Machine-learning estimates, not calculations

estimated r²SCAN+rVV10 run on hexagonal Mg(0001) with a body-centered cubic Ra(110) overlayer finished: work of separation = 0.89 J/m²
estimated r²SCAN+rVV10 run on orthorhombic V₂B₃(111) with an orthorhombic WTe₂(001) overlayer finished: work of separation = 0.8 J/m²
estimated r²SCAN+rVV10 run on hexagonal LaZn₅(11-21) with a cubic ErSb(100) overlayer finished: work of separation = 1.51 J/m²
estimated r²SCAN+rVV10 run on rhombohedral GeTe(11-20) with a cubic BeS(110) overlayer finished: work of separation = 0.3 J/m²
estimated r²SCAN+rVV10 run on I4/mmm Hf3Te2(001) on Fm-3m NiO(100) (remark: this method failed a lab check: work of separation) finished: work of separation = 0.69 J/m²
estimated r²SCAN+rVV10 run on body-centered cubic Li(111) with a hexagonal MoP(10-10) overlayer finished: work of separation = 2.47 J/m²
estimated r²SCAN+rVV10 run on Fm-3m Pt(100) on Pbcn FeAl3Si2(100) finished: work of separation = 5.04 J/m²
estimated r²SCAN+rVV10 run on hexagonal Ti₂InN(10-10) with a hexagonal Hf₅Ge₃(10-11) overlayer finished: work of separation = 2.01 J/m²
estimated r²SCAN+rVV10 run on hexagonal InN(11-20) with a cubic CsF(100) overlayer finished: work of separation = 0.85 J/m²
estimated r²SCAN+rVV10 run on Pb(111) deposited on cuprite-type Cu₂O(111) (remark: this method failed a lab check: a work of adhesion's change between two substrates) finished: work of separation = 1.2 J/m²
estimated r²SCAN+rVV10 run on P42/mnm SnO2(110) on P41212 SiO2(100) finished: work of separation = 2.82 J/m²
estimated r²SCAN+rVV10 run on cubic CuI(110) with a tetragonal MgF₂(110) overlayer finished: work of separation = 0.18 J/m²